Machine-learning estimates, not calculations

We ran estimated r2SCAN+rVV10 on F-43m NbRuSb(110) on R-3c PrAlO3(11-20) and found that its W_sep is 1.8 J m⁻².

When I4/mmm TaNi2(001) on Pa-3 RuSe2(100) is calculated with estimated r2SCAN+rVV10 (remark: this method failed a lab check: work of separation), the W_sep is 2.4 J m⁻².

When a film of PdCu3(110) on MoB(001) is calculated with estimated r2SCAN+rVV10, the W_sep is 3.4 J m⁻².

When a film of RuAl(110) on Ni3Ge(100) is calculated with estimated r2SCAN+rVV10, the W_sep is 4.9 J m⁻².

We ran estimated r2SCAN+rVV10 on a film of Sb(01-15) on Sm2O2S(0001) (remark: this method failed a lab check: work of separation) and found that its W_sep is 0.3 J m⁻².

When Sr(111) deposited on PdSi(111) is calculated with estimated r2SCAN+rVV10 (remark: this method has passed no lab check, and failed one on pairs that react), the W_sep is 2.1 J m⁻².

When a film of PrH2(111) on LiH(100) is calculated with estimated r2SCAN+rVV10 (remark: this method failed a lab check: work of separation), the W_sep is 0.4 J m⁻².

When R-3m Ti8C5(01-15) on P6/mmm MgB2(10-10) is calculated with estimated r2SCAN+rVV10, the W_sep is 5 J m⁻².

When P-1 HfZrO4(001) [baddeleyite (001)] on R-3m B6O(01-12) is calculated with estimated r2SCAN+rVV10, the W_sep is 3.5 J m⁻².

When P63/mmc Ti3Al(10-10) on P63/mmc Hf(10-11) is calculated with estimated r2SCAN+rVV10, the W_sep is 4 J m⁻².

When a film of K(100) on AlB2-type YSi2(10-11) is calculated with estimated r2SCAN+rVV10, the W_sep is 0.7 J m⁻².

We ran estimated r2SCAN+rVV10 on a film of ZrIr3(110) on Ni2Ge(100) and found that its W_sep is 4.5 J m⁻².

We ran estimated r2SCAN+rVV10 on a film of Be(0001) on GaP(111)A (remark: this method failed a lab check: work of separation) and found that its W_sep is 1.4 J m⁻².

When R-3m As(0001) on P63/mmc Ru(0001) is calculated with estimated r2SCAN+rVV10, the W_sep is 2.1 J m⁻².

When a film of δ-NbN(100) on Cu2GeTe3(121) is calculated with estimated r2SCAN+rVV10, the W_sep is 1.2 J m⁻².

When a film of Ti(10-10) on Nb2AlC(0001) is calculated with estimated r2SCAN+rVV10, the W_sep is 4.7 J m⁻².

We ran estimated r2SCAN+rVV10 on a film of LaCu2(10-11) on BaAg5(11-21) and found that its W_sep is 1.8 J m⁻².

When Pm-3m CuAu3(110) on Pnma GdScO3(100) is calculated with estimated r2SCAN+rVV10 (remark: this method failed a lab check: work of separation), the W_sep is 1.6 J m⁻².

We ran estimated r2SCAN+rVV10 on a film of YScO3(001) on trigonal Si3N4(10-10) and found that its W_sep is 3.1 J m⁻².

We ran estimated r2SCAN+rVV10 on Fddd TiSi2(111) on I4/mmm HfH2(101) and found that its W_sep is 2.3 J m⁻².

We ran estimated r2SCAN+rVV10 on a film of RuO2(110) on Ti5Se4(110) and found that its W_sep is 2.4 J m⁻².

We ran estimated r2SCAN+rVV10 on a film of ScGe2(010) on PrN(100) (remark: this method failed a lab check: work of separation) and found that its W_sep is 2.2 J m⁻².

We ran estimated r2SCAN+rVV10 on Pm-3m RuAl(111) on P63/mmc Mg(0001) and found that its W_sep is 3.4 J m⁻².

We ran estimated r2SCAN+rVV10 on a film of YZn(110) on LiCl(100) (remark: this method failed a lab check: work of separation) and found that its W_sep is 0.4 J m⁻².